# ML estimates for possibly hypothetical materials (not calculations)

When the (001) surface of MnZn4SiCr2 [I4/mcm] is calculated with ML-RPBE, the RPBE ΔE_ads(*H) is -0.15 eV.
When the (010) surface of In8Sb7As [Pbam] is calculated with an ML model of the study of adsorption in HSE06+D4 (starting from r2SCAN's structures), the sulfur adsorption energy E_ads at the HSE06-D4 level is -0.08 eV.
When the (101) surface of ZnAl6SiP8 [Imm2] is calculated with ML-RPBE, the E_ads of OH (RPBE) is -0.50 eV.
We ran ML-r²SCAN on the (001) surface of Cu2IrGa [P4/mmm] and found that its r²SCAN adsorption energy of Cl is -1.50 eV.